Machine-learning estimates, not calculations

| Formula | Space group | System | Functional | Remark | Result |
|---|---|---|---|---|---|
| MgO | Fm-3m | Br migration by the vacancy mechanism, rock-salt, on O's site, paired with a vacancy of O, charge +1 | ML-r²SCAN | - | migration barrier 4.63 eV |
| α-alumina | - | Na(i)-Na(Al) | ML-HSE06 | shallow levels aren't counted | (+2/+1) CTL above the VBM 0.32 eV |
| wurtzite AlN | P63mc | Ba on Al's site next to Hf on Al's site | ML-predicted HSE06 | shallow levels aren't counted | (+2/+1) CTL above the VBM 0.65 eV |
| wurtzite GaN | P63mc | Al on Ga's site next to Ta on Ga's site | surrogate HSE06 | - | association energy for Al(Ga)^{0} + Ta(Ga)^{+2} → (Al(Ga)–Ta(Ga))^{+2} (> 0 is attractive) 0 eV |
| polar orthorhombic hafnium oxide | Pca2_1 | F(i)-Cd(Hf) | ML-predicted HSE06 | - | association energy for Cd(Hf)^{0} + F(i)^{0} → (Cd(Hf)–F(i))^{0} (> 0 is attractive) 1.1 eV |
| diamond cubic Si | Fd-3m | interstitial Cl next to interstitial Li | ML-estimated HSE06 | - | association energy for Cl(i)^{0} + Li(i)^{+1} → (Cl(i)–Li(i))^{+1} (> 0 is attractive) 0.36 eV |
| BN (boron nitride) | F-43m | Co interstitial migration, zinc-blende, charge state 0 | ML-predicted r²SCAN | - | migration barrier 0.95 eV |
| β-Ga2O3 | C2/m | N on O's site next to Te on O's site | surrogate HSE06 | - | association energy for neutral defects (> 0 is attractive) 0.29 eV |
| 4H-silicon carbide | - | Ru(C)-Be(Si) | ML-predicted HSE06 | shallow levels aren't counted | (+1/0) CTL above the VBM 1.25 eV |
| zinc-blende GaAs | F-43m | Te on As's site next to interstitial N | ML-estimated HSE06 | - | association energy for Fermi energy at the conduction band edge (> 0 is attractive) 0.57 eV |
| HfSiO4 | I41/amd | Al on Si's site next to C on O's site | ML-estimated HSE06 | - | association energy for Al(Si)^{-1} + C(O)^{-1} → (Al(Si)–C(O))^{-2} (> 0 is attractive) -0.81 eV |
| α-quartz GeO2 | P3121 | Mg on Ge's site next to Ta on Ge's site | surrogate HSE06 | shallow levels aren't counted | (0/-1) CTL above the VBM 2.35 eV |
| cubic diamond (carbon) | - | N(C)-Ag(C) | ML-predicted HSE06 | - | association energy for Ag(C)^{-1} + N(C)^{+1} → (Ag(C)–N(C))^{0} (> 0 is attractive) 4.16 eV |
| sinoite (disilicon dinitride oxide) | - | Li(Si)-Hf(Si) | ML-HSE06 | - | association energy for Hf(Si)^{0} + Li(Si)^{+1} → (Hf(Si)–Li(Si))^{+1} (> 0 is attractive) 0.89 eV |
| c-indium oxide | - | Si(In)-P(In) | ML-estimated HSE06 | - | association energy for Fermi level at the host's own trapped hole's level (> 0 is attractive) 0.5 eV |
| monoclinic zirconia | P2_1/c | Se(O)-C(O) | surrogate HSE06 | - | association energy for Fermi level at the host's own trapped hole's level (> 0 is attractive) -2.26 eV |
| β-silicon nitride | - | H(i)-Be(i) | estimated HSE06 | shallow levels aren't counted | (+1/-1) CTL above the VBM 4.48 eV |
| ZrSiO4 (zirconium silicate) | I4_1/amd | Zn interstitial migration, zircon-type, charge state 0 | ML-r²SCAN | - | migration barrier 0.33 eV |
| CaF2 | Fm-3m | As on Ca's site next to Ba on Ca's site | ML-estimated HSE06 | shallow levels aren't counted | (+2/+1) CTL above the VBM 2.38 eV |
| ZnSe (zinc selenide) | F-43m | diffusion of the Ge(Zn)-V(Zn) complex, zinc-blende, charge state -2 | estimated r²SCAN | - | migration barrier 1.61 eV |
| rutile SnO2 | P42/mnm | Sc on Sn's site next to Ti on Sn's site | ML-predicted HSE06 | shallow levels aren't counted | (0/-1) CTL above the VBM 1.01 eV |
| quartz (silica) | P3_221 | K(i)-K(i) | ML-HSE06 | - | association energy for K(i)^{+1} + K(i)^{+1} → (K(i)–K(i))^{+2} (> 0 is attractive) -0.95 eV |
| cubic Y2O3 | Ia-3 | Zr on Y's site next to interstitial Na | ML-estimated HSE06 | - | association energy for neutral defects (> 0 is attractive) 0.73 eV |
| zinc-blende GaSb | F-43m | Mg on Ga's site next to Sb on Ga's site | estimated HSE06 | shallow levels aren't counted | (+1/0) CTL above the VBM 0.56 eV |